* Nb12Rb3O31 (Pm, No. 6): ML-r2SCAN meta-GGA K_0 86 GPa
* Hg2Be3MgSe2S4 (P3m1, No. 156), point defect Vac_{Be}, defect formation energy minimized over growth conditions: ML-r²SCAN+rVV10 with HSE06 band edges (remark: further charges may be stable) ΔH_f (E_F = E_VBM + E_g/2) 0.6 eV
* Yb2TiCd8B6O22 (Cm), interstitial H: ML-DD-RSH-CAM (remark: further charges may be stable) acceptor ionization energy (0/1−) 5.2 eV
* interface between LuW and Al2O3: ML-r2SCAN meta-GGA (remark: a learned potential made the glass; this method failed a lab check) eWF 3.4 eV
* amorphous Sb32S31Se37: ML-r²SCAN+rVV10 (remark: a learned potential made the glass) volumetric mass density 4.5 g/cm^3
* ZnSm2RaSe5 (I4/mcm, No. 140): ML-r²SCAN+rVV10 K_0 59 GPa
* Sr0.5Pb0.5TiO3/SrSnO3 on K0.5Ag0.5TaO3(001): an ML model of a dielectric-dependent hybrid + SOC (remark: this method failed a lab check) conduction band offset (SrSnO3 relative to Sr0.5Pb0.5TiO3) 0.2 eV
* WNiAcNaO6 (P21/m, No. 11), (0 1 0) facet, from the bulk band edges: ML-HSE06 hybrid DFT VBM depth below vacuum 7.2 eV